Estimates, from a fitted model

For each compound: ML-estimated E_g [eV]; ML-estimated thermal conductivity [W/(m K)]; ML-estimated atomic volume Ω [Å³]; ML-estimated melting point [K]
BiI₀.₆Br₀.₄O, 1.83 0.89 22.9 922
YBrO (P4/nmm), 5.76 3.87 20.1 1635
Rb1.99Cs0.01TeCl6, 2.51 0.59 29.8 917
Ba₂Ta₂Te₂O₁₁ (P2₁/m), 3.90 1.47 15.93 1607
CsBaSiO₃F, 6.55 1.02 18.20 1497
MnSi₂S₆ (P-3m1), 2.49 4.17 20.6 1030
Gd₂MgS₄, 3.13 2.25 24.1 1808
Dy₂Zr₂S₇, 1.62 1.06 21.3 1789
Cu₁.₀₀₈Tl₀.₇₉₂Se, 0.69 1.81 22.2 944
MoBiO₃, 0.47 3.77 12.96 1388
Mg₃Sb₀.₃₂Bi₁.₆₈, 0.11 1.25 27.5 1071
Ba₁.₈BiP₃Pb₁.₂O₁₂, 3.73 1.22 14.69 1376
CsS2V3O12, 1.93 2.16 14.04 1085
RbTa4Ga3O15, 4.05 2.29 13.74 1769
Mg₄TiN₄, 2.70 5.7 11.98 1828
Ag₂Si₃CdS₈, 2.95 0.75 21.5 1063